Properties predicted by machine learning for known or invented materials (not first-principles results)

We ran ML-r2SCAN+rVV10 on the baryte-type BaSO4(001)/Cu(111) interface (remark: this method failed a lab check) and found that its work of separation is 0.4 J/m². We ran ML-DFT (r2SCAN) on the (0001) surface of Ir9Tm2B6 [P6/mmm] and found that its work function is 4.4 eV. We ran ML-r2SCAN with HSE06 band edges on Pd2As on N-terminated diamond(111) (remark: this method failed a lab check) and found that its electron barrier is 0.8 eV. We ran ML-r2SCAN+rVV10 on ZrNbTe4 in bilayer form (remark: this method failed a lab check) and found that its work of separation is 0.36 J/m². When Co2Ir2GeBi [Pm] is calculated with ML-hybrid DFT (HSE06), the predicted band gap is 0.0 eV. When Ag3SiSe4 [P-43n] is calculated with ML-DFT (r2SCAN), the bulk modulus is 55 GPa. We ran ML-r2SCAN+U+rVV10 on Ni3GeTeAuO8 [Pmna] and found that its predicted band gap is 0.8 eV. We ran ML-DFT (r2SCAN) on ZrIn2MgN4 [I-42m] and found that its electronic permittivity is 6.1.